Ba$_3$BCNCl$_2$ (Pnma, #62) | ML-r2SCAN meta-GGA | zero point energy: 49.7 meV/atom
AgIn$_5$Se$_4$S$_4$ (P$\bar{4}$2m, #111) | ML-r2SCAN meta-GGA | zero point energy: 29.3 meV/atom
Sm(OH)2F (Pnma) | ML-r2SCAN meta-GGA | zero point energy: 140 meV/atom
Np$_2$Nb$_4$Cr$_6$O$_{21}$ (C2/m, #12) | ML-r2SCAN+U | zero point energy: 69.8 meV/atom
Sc3NF6 (Fdd2) | ML-r2SCAN meta-GGA | zero point energy: 59.2 meV/atom
C$_8$H$_4$CuN$_4$MoS$_4$ (P4$_2$/mmc, #131) | ML-r2SCAN+rVV10 | zero point energy: 148 meV/atom
BeGeAs$_2$ (Pna2$_1$, #33) | ML-r2SCAN meta-GGA | zero point energy: 48.7 meV/atom
K$_3$Rb$_2$Pr$_3$Sn$_3$Te$_{17}$ (C2, #5) | ML-r2SCAN meta-GGA | zero point energy: 16.9 meV/atom
Cd$_2$ZnSe$_3$ (Cc, #9) | ML-r2SCAN+rVV10 | zero point energy: 24.9 meV/atom
Ba$_2$InMoO$_6$ (I4/mmm, #139) | ML-r2SCAN+U | zero point energy: 53.5 meV/atom
Sr$_6$FeO$_8$ (Fm$\bar{3}$m, #225) | ML-r2SCAN+U | zero point energy: 47.0 meV/atom
Ti$_3$Rh$_4$Si$_2$Sb$_2$ (I$\bar{4}$2m, #121) | ML-r2SCAN meta-GGA | zero point energy: 39.5 meV/atom
MgSiSb (F$\bar{4}$3m, #216) | ML-r2SCAN meta-GGA | zero point energy: 36.2 meV/atom
SrMoReO$_6$ (P$\bar{3}$1c, #163) | ML-r2SCAN+U | zero point energy: 66.6 meV/atom
MgSe (P4222) | ML-r2SCAN meta-GGA | zero point energy: 34.9 meV/atom
K6Mg2(CO3)4(SO4) (Fd-3) | ML-r2SCAN meta-GGA | zero point energy: 90 meV/atom
Mo5Si3 (C2/m) | ML-r2SCAN meta-GGA | zero point energy: 46.1 meV/atom
Ba$_3$AlHO$_4$ (I4/mcm, #140) | ML-r2SCAN meta-GGA | zero point energy: 60.9 meV/atom
Ga$_5$As$_3$S$_3$ (Pmm2, #25) | ML-r2SCAN+rVV10 | zero point energy: 37.8 meV/atom
Na$_2$HfF$_6$ (P4$_2$/mnm, #136) | ML-r2SCAN meta-GGA | zero point energy: 46.5 meV/atom
Ti$_4$O$_3$N (R$\bar{3}$m, #166) | ML-r2SCAN meta-GGA | zero point energy: 66.1 meV/atom
Am$_3$BiSb$_2$Te$_3$O$_{18}$ (P1, #1) | ML-r2SCAN+U | zero point energy: 59.9 meV/atom
Ba$_2$CuWO$_6$ (C2, #5) | ML-r2SCAN+U | zero point energy: 55.6 meV/atom
SrLa$_2$MnO$_6$ (R$\bar{3}$, #148) | ML-r2SCAN meta-GGA | zero point energy: 56.8 meV/atom